Neural-network predictions for possibly hypothetical materials.

cubic C(100)/fcc Al(100); ML-r2SCAN+rVV10 (remark: this method failed a lab check); work of separation 4.7 J/m²
As6 Be1 Cd2 Mg6 in P4/n; ML-r2SCAN+rVV10; mean lattice thermal conductivity with one isotope of each element at 300 K by the Boltzmann equation in r2SCAN 1.2 W/(m K)
HfTiO4 in Cmmm; ML-DFT (PBEsol); shear modulus 108 GPa
C3 K1 N3 O4 in C2/m, interstitial hydrogen; ML-HSE06 hybrid DFT (remark: further charges may be stable); transition level above valence band (+1/0) 0.6 eV